# Values estimated by a neural network for real and hypothetical materials

monoclinic Cs2US3 (No. 12); ML-r2SCAN+rVV10 (remark: without LO-TO splitting); ω_max(Γ): 289 cm⁻¹
In0.375Al0.625As0.625P0.375/AlAs heterostructure, strained to GaAs (001); ML-HSE06 with spin–orbit coupling (remark: this method failed a lab check); band offset CBM(AlAs) − CBM(In0.375Al0.625As0.625P0.375): -0.08 eV
tetragonal Zn3HgSb4Te8S2 (No. 115), temperature: 300 K; ML-r2SCAN+rVV10; lattice thermal conductivity κ_pure of isotopically pure material: 0.89 W m-1 K-1
tetragonal MnCo4InAl2 (No. 139); ML-r²SCAN; plasma energy ħω_p: 3.23 eV
Al0.875Ga0.125P/Hg0.3125Cd0.0625Mg0.625S on Al0.375Ga0.625P(001); ML-HSE06 with spin–orbit coupling (remark: this method failed a lab check); band offset VBM(Al0.875Ga0.125P) − VBM(Hg0.3125Cd0.0625Mg0.625S): 0.60 eV
monoclinic Au2SeS (No. 8), (010) surface plane, from the bulk band edges; ML-HSE; ionisation energy: 5.85 eV
monoclinic CsYS2O8 (No. 13), temperature: 300 K; ML-r²SCAN; lattice thermal conductivity κ_pure of isotopically pure material: 1.11 W m-1 K-1
monoclinic LaSc3S6 (No. 11), (10-1) surface plane, from the bulk band edges; ML-r²SCAN; ionisation energy: 5.84 eV
rhombohedral Te3C2S3 (No. 166); ML-r²SCAN; estimated VBM–CBM gap: 0.17 eV
Sr-terminated orthorhombic perovskite-type SrHfO3(010) covered by Ta(110); ML-r2SCAN+rVV10 (remark: this method failed a lab check); ideal work of separation: 1.35 J/m^2
tetragonal Sn2SiSe6 (No. 122); ML-r²SCAN; electronic dielectric permittivity ε_el (r2SCAN meta-GGA): 6.63
monoclinic SnGeS2 (No. 11), (100) surface plane; ML-r2SCAN+rVV10; ionisation energy: 4.85 eV
triclinic K2Tl3PuO6 (No. 2); ML-HSE; ion-clamped dielectric constant: 4.70
amorphous SiO2/HfO2 with an oxide layer of 75% Ge and 25% Li; ML-r²SCAN (remark: a learned potential made the glass; this method failed a lab check; the HfO2 is largely crystalline); change in threshold voltage: -0.387 V
InGaAs2(112) [zincblende (110)]/Si(100), fit 4; ML-r2SCAN+rVV10 (remark: this method failed a lab check); ideal work of separation: 1.57 J/m^2
hexagonal ScHf2AlC (No. 187); ML-r²SCAN; room-temperature resistivity: 26.5 μΩ cm
LaPt2(110)/Cu2SrSiTe4(110) (I-42m); ML-r2SCAN+rVV10 (remark: this method failed a lab check); ideal work of separation: 1.80 J/m^2
Ni6GaGe (P4/mmm), (101) surface; ML-r²SCAN; work function φ: 4.51 eV
film of Lu0.8Si0.2O1.16N0.29 on 4H-SiC; ML-r2SCAN with hybrid band edges (remark: a learned potential made the glass; this method failed a lab check); ΔE_c (Lu0.8Si0.2O1.16N0.29 minus 4H-SiC): 0.47 eV
rock salt-type KCl(110) covered by Mo(110); ML-r2SCAN+rVV10 (remark: this method failed a lab check); ideal work of separation: 0.55 J/m^2
V impurity in Ir at T = 800 K; ML-r²SCAN; Gibbs energy of GB segregation: -0.13 eV
YGe/c-BN(110) interface; ML-r²SCAN; interfacial energy γ: 2.67 J/m^2
MgB4 (P4/mbm), (100) surface; ML-r²SCAN; work function φ: 3.79 eV
Sr0.5Pb0.5HfO3/Ca0.5Pb0.5SnO3 heterostructure, strained to SrSn0.5Ti0.5O3 (001); an ML model of a dielectric-dependent hybrid with spin–orbit coupling (remark: this method failed a lab check); band offset VBM(Sr0.5Pb0.5HfO3) − VBM(Ca0.5Pb0.5SnO3): 0.20 eV
Hg0.0625Cd0.9375S/Si heterostructure, strained to Si0.21875Ge0.78125 (110); ML-HSE06 with spin–orbit coupling (remark: this method failed a lab check); band offset VBM(Hg0.0625Cd0.9375S) − VBM(Si): -1.10 eV
tetragonal Ni3Te10P3S2 (No. 119); ML-r2SCAN+D4; G-modulus: 13.2 GPa
MgS/Cd0.125Mg0.875S heterostructure, strained to Ge (110); ML-HSE06 with spin–orbit coupling (remark: this method failed a lab check); band offset CBM(Cd0.125Mg0.875S) − CBM(MgS): -0.28 eV
a-As0.57Te0.36Sb0.07; ML-r2SCAN with HSE06's shift (remark: a learned potential made the glass; this method failed a lab check); estimated Tauc band gap: 0.62 eV
orthorhombic AcMg4Ga2 (No. 65); ML-r²SCAN; plasma energy ħω_p: 5.01 eV
monoclinic Cu2C3Se2 (No. 11); ML-GGA-PBEsol; room-temperature resistivity: 20.9 μΩ cm
cubic Tm4AsSe3 (No. 221); ML-r2SCAN+rVV10; formation energy: -1.96 eV per atom
Zn2SnO4(001) [spinel (100)] contacted by ThN(111); ML-r2SCAN+rVV10 with HSE06 band edges (remark: this method failed a lab check); electron Schottky barrier: -0.21 eV